ML-HSE06+SOC predicts that a Sn₀.₁₂₅Ge₀.₈₇₅/Ge₀.₄₆₈₇₅Si₀.₅₃₁₂₅ heterostructure, coherently strained to (001)-oriented Si₀.₀₃₁₂₅Ge₀.₉₆₈₇₅ (remark: this method failed a lab check) has an electron barrier from the first layer into the second of -0.29 eV.
ML-HSE06+SOC predicts that a Ga₀.₆₈₇₅In₀.₃₁₂₅As/Ga₀.₃₁₂₅Al₀.₆₈₇₅As heterostructure, coherently strained to (001)-oriented InP (remark: this method failed a lab check) has an electron barrier from the first layer into the second of 0.69 eV.
ML-HSE06+SOC predicts that In0.1875Al0.125Ga0.6875As0.625P0.375/In0.1875Ga0.8125As on GaAs(001) (remark: this method failed a lab check) has an electron barrier from the first layer into the second of -0.33 eV.
ML-HSE06+SOC gives a Ga₀.₆₂₅Al₀.₃₇₅As/Ge heterostructure, coherently strained to (001)-oriented AlAs (remark: this method failed a lab check) an electron barrier from the first layer into the second of -0.25 eV.
ML-HSE06+SOC gives In0.8125Ga0.1875As0.6875P0.3125/AlSb on InAs0.5P0.5(001) (remark: this method failed a lab check) an electron barrier from the first layer into the second of 1.04 eV.
ML-HSE06+SOC predicts that an In₀.₃₇₅Ga₀.₆₂₅As₀.₆₈₇₅Sb₀.₃₁₂₅/Ga₀.₃₁₂₅In₀.₆₈₇₅As heterostructure, coherently strained to (110)-oriented InP (remark: this method failed a lab check) has an electron barrier from the first layer into the second of -0.27 eV.
ML-HSE06+SOC gives a GaAs₀.₆₈₇₅P₀.₁₈₇₅Sb₀.₁₂₅/Ga₀.₇₅Al₀.₂₅As heterostructure, coherently strained to (110)-oriented Ge (remark: this method failed a lab check) an electron barrier from the first layer into the second of 0.10 eV.
ML-HSE06+SOC gives an In₀.₆₈₇₅Al₀.₁₂₅Ga₀.₁₈₇₅As₀.₈₇₅Sb₀.₁₂₅/Al₀.₈₁₂₅Ga₀.₁₈₇₅As₀.₂₅Sb₀.₇₅ heterostructure, coherently strained to (001)-oriented InP (remark: this method failed a lab check) an electron barrier from the first layer into the second of 0.88 eV.
ML-HSE06+SOC gives a CdTe/CdTe₀.₈₇₅Se₀.₁₂₅ heterostructure, coherently strained to (110)-oriented InSb (remark: this method failed a lab check) an electron barrier from the first layer into the second of -0.17 eV.
ML-HSE06+SOC gives a CdTe/Cd₀.₄₃₇₅Hg₀.₅₆₂₅Te heterostructure, coherently strained to (001)-oriented Zn₀.₁₂₅Cd₀.₈₇₅Te (remark: this method failed a lab check) an electron barrier from the first layer into the second of -0.68 eV.
ML-HSE06+SOC predicts that a GaAs₀.₁₈₇₅P₀.₃₁₂₅Sb₀.₅/CdS₀.₃₁₂₅Se₀.₆₂₅Te₀.₀₆₂₅ heterostructure, coherently strained to (001)-oriented In₀.₆₂₅Ga₀.₃₇₅P (remark: this method failed a lab check) has an electron barrier from the first layer into the second of -0.83 eV.
ML-HSE06+SOC predicts that an In₀.₅Al₀.₅As₀.₆₂₅Sb₀.₃₇₅/InP heterostructure, coherently strained to (001)-oriented InAs (remark: this method failed a lab check) has an electron barrier from the first layer into the second of -0.34 eV.